These calculated values have been blurred a little, so none is exact.

Q: What is the approximate HSE06 association energy (neutral defects, positive = bound) for P replacing Si next to S replacing O in α-quartz silica? A: 0.76 eV.
Next is F replacing O next to F replacing O in α-quartz germanium dioxide (P3121), where approximate HSE06 puts the association energy (neutral defects, positive = bound) at 2.53 eV.
According to approximate HSE06, the association energy (neutral defects, positive = bound) for Nb replacing Zr next to F at an interstitial site in monoclinic zirconia (P21/c) (remark: Nb_Zr–F_i can rearrange into a lower defect; the host may rearrange around F_i(0); F_i can rearrange into a lower defect) equals about 2.8 eV.
For La replacing Zr next to La replacing Zr in monoclinic HZO (Pc, chemically ordered alloy) (remark: La_Zr–La_Zr(0) has rearranged away from the named sites; the host may rearrange around La_Zr–La_Zr(0)), the association energy (neutral defects, positive = bound) expected from approximate HSE06 is about 1.1 eV.
The association energy (neutral defects, positive = bound) obtained with approximate HSE06 for O on C's site next to O on C's site in C (Fd-3m) is 5.0 eV.
We consider O on P's site next to P on In's site in zinc-blende InP (F-43m), for which the approximate HSE06 association energy (neutral defects, positive = bound) is about 2.0 eV.
For F replacing N next to S replacing N in wurtzite gallium nitride (P63mc), we find the approximate HSE06 association energy (neutral defects, positive = bound) to be about 0.55 eV.
[approximate HSE06] The association energy (neutral defects, positive = bound) for Si replacing Zr next to Ti replacing Zr in monoclinic zirconia (P21/c) is about -0.2 eV.
The table lists the approximate HSE06 association energy (neutral defects, positive = bound) for C replacing Al next to Ge replacing Al in alpha-alumina (R-3c) as about 2.0 eV.
